Machine-learning estimates, not calculations

1. film of TiO(20-1) on Al(100): ML-estimated r2SCAN+rVV10 work per unit area to separate the interface into two free surfaces 1.89 J/m^2
2. film of HgCdTe2(100) [zincblende (110)] on NaI(100): ML-estimated r2SCAN+rVV10 work per unit area to separate the interface into two free surfaces 0.23 J/m^2
3. film of HoN(100) on SiO2(001) [I-42d]: ML-estimated r2SCAN+rVV10 work per unit area to separate the interface into two free surfaces 2.88 J/m^2
4. C2/m MgMoO4(110) on C2/m HgCdO2(11-1): ML-estimated r2SCAN+rVV10 work per unit area to separate the interface into two free surfaces 0.71 J/m^2